| formula | method | remark | Schottky barrier to the conduction band [eV] |
|---|---|---|---|
| YB2(10-11) [P6/mmm] contact on BaTiO3(110) [P4mm] | ML-r2SCAN+rVV10 with HSE06 band edges | this method failed a lab check | 0.0 |
| Ti2GaC(0001) [P63/mmc] contact on InGaP2(112) [P-4m2] [zincblende (110)] | ML-r2SCAN+rVV10 with HSE06 band edges | this method failed a lab check | 0.7 |
| ThN(100) [Fm-3m] contact on Sr2PdO3(001) [Immm] | ML-r2SCAN+rVV10 with HSE06 band edges | this method failed a lab check | 0.5 |
| Pd3Te2(010) [Cmcm] contact on ZrSe3(001) [P21/m] | ML-r2SCAN+rVV10 with HSE06 band edges | this method failed a lab check | 0.2 |
| P41212 Ti5Si4(001) on P-3m1 Sm2O2S(0001) | ML-r2SCAN+rVV10 with HSE06 band edges | this method failed a lab check; 4f levels left out | 1.0 |
| Cmce CoGe2(110) on Pnma Ca3SiO(100) | ML-r2SCAN+rVV10 with HSE06 band edges | this method failed a lab check | 0.8 |
| Fm-3m CoSi2(110) on P21 HfZrO4(102) [ferroelectric hafnia (210)] | ML-r2SCAN+rVV10 with HSE06 band edges | this method failed a lab check | 1.9 |
| SrAg5(10-10) [P6/mmm] contact on AlN(11-20) [P63mc] | ML-r2SCAN+rVV10 with HSE06 band edges | this method failed a lab check | 2.7 |
| Pm-3m Pd3Sn(100) on Pnma CaTiO3(001) | ML-r2SCAN+rVV10 with HSE06 band edges | this method failed a lab check | 0.6 |
| P6322 Ni3N(0001) on P4/nmm Ba2OTe(001) | ML-r2SCAN+rVV10 with HSE06 band edges | this method failed a lab check | 0.2 |
| I-4 Ni3P(110) on Pm-3m SrMnO3(111) | ML-r2SCAN+rVV10 with HSE06 band edges | this method failed a lab check | 0.3 |
| TaN(11-20) [P-62m] contact on ZnTe(110) [F-43m] | ML-r2SCAN+rVV10 with HSE06 band edges | this method failed a lab check | 1.7 |